Within ML-r2SCAN+rVV10 and r2SCAN, AlIn₈Ge₃PN₈ in F-43m is found to have a hole polaron mass of 1.2 m_e.
SrYH₅ in Pbcm was studied in ML-r2SCAN meta-GGA, where its hole polaron mass equals 0.9 m_e.
Within ML-r2SCAN+rVV10 and r2SCAN, Cu₆GeMoS₈ in P6₃mc is found to have a hole polaron mass of 1.2 m_e.
Within ML-r2SCAN+rVV10 and r2SCAN, SrBiS₂F in P4/nmm is found to have a hole polaron mass of 0.6 m_e.